Surrogate-model predictions

We ran ML-r²SCAN+rVV10 on tetragonal Ca4Te3Se [P-4m2] and found that its predicted electronic band gap is 2.9 eV.
When tetragonal SrGa3Al4 [P4/mmm] is calculated with ML-r2SCAN meta-GGA, the unscreened plasma frequency is 4.6 eV.
We ran ML-r²SCANh on tetragonal LaBiO2Te [I4mm] and found that its optical permittivity ε_opt is 9.
We ran ML-r²SCAN+rVV10 with HSE06 band edges on ZnSb2O6 (100) covered by HfH2 (101) (remark: this method failed a lab check) and found that its Schottky barrier Φn is -0.5 eV.
When I41/a CaZnF4(001) on P6/mmm NbB2(0001), fit 3 is calculated with ML-r²SCAN+rVV10 (remark: this method failed a lab check), the separation work is 1.9 J/m^2.
We ran ML-r²SCAN+rVV10 on rhombohedral Bi3Cu3Te8 [R-3m] and found that its shear modulus μ is 12 GPa.
We ran ML-r2SCAN meta-GGA on a crystalline Be3Tc electrode on a-Al2O3, interfacial oxygen 7 nm⁻² (remark: a learned potential made the glass) and found that its unrelaxed W_sep is 2.5 J/m^2.
We ran ML-r2SCAN meta-GGA on a (010)-oriented orthorhombic BaNdCdPSe2 surface [Cmcm] (remark: 4f levels left out) and found that its VBM depth below vacuum is 3.2 eV.